Estimates, from a fitted model

For each compound: ML-estimated modulus of rigidity [GPa]; ML-estimated Debye temperature [kelvins]
ScZn2F7 36.4 420
Ti1.038Al1.755Zn0.195Si0.012 78 560
MgGe3 34.5 310
In0.05Sn0.95B0.015C1.017 78 420
Ni0.87W0.13 97 420
HfCrAu 66 270
ZnFeAu2 31.4 190
IrTaO4 (space group P4_2/mnm, no. 136) 92 430
NiN13Zr2 26.7 380
Ti6AlSiN4 127 720
LuSbO4 72 410
MgAs2 (space group P41212) 19.3 270
Si2Sc3 70 510
FePt0.92Ni0.08 87 310
Y10Ge17 47.2 340
NaCaF3 31.9 460
Ba0.94K0.06Fe2As2 37.6 290
Dy3InSi 48.9 280
Ba9Ge3N2 13.3 160
SnFO4 23.1 300
SrGd2PdO5 67 370
HfIn3As3Pd15 48.2 250
LaAl0.24Ni4.76 60 370
CaFe0.85Cr0.15F5 28.1 400
Ba0.92Ni4Sb10.14Sn1.86 42.3 250
Ba3PbO5 34.4 260
BaH4O6S 12.9 290
GaSiGe 41.2 350
Ba0.92Ni4Sb7.97Sn4.03 43.2 260
MgSi2 32.3 460
manganese tetrafluoride (MnF4) 18.2 310
GdMnPO5 53 450